crystal; symmetry; system; functional; remark; formation energy with Fermi level at valence band top (charge 0) [eV]
Mn3 S8 Te1; C2/m; silicon incorporated on the sulfur sublattice (Si_S), in the growth environment that most promotes this defect; ML-r2SCAN+rVV10 with HSE06 band edges; further charges may be stable; 2.51
Ag2 Hg1 S4 Sn1; I-4; strontium incorporated on the silver sublattice (Sr_Ag), in the growth environment that most promotes this defect; ML-r2SCAN with HSE06 band edges; further charges may be stable; 1.16
Mg1 P2 Sr2; Cmc21; missing phosphorus atom (v_P), in the growth environment that most promotes this defect; ML-r2SCAN with HSE06 band edges; further charges may be stable; 1.43
ordered Mg0.25Cd0.75O; P-43m; antisite magnesium on the cadmium sublattice (Mg_Cd), in the growth environment that most promotes this defect; ML-r2SCAN with HSE06 band edges; further charges may be stable; 0.06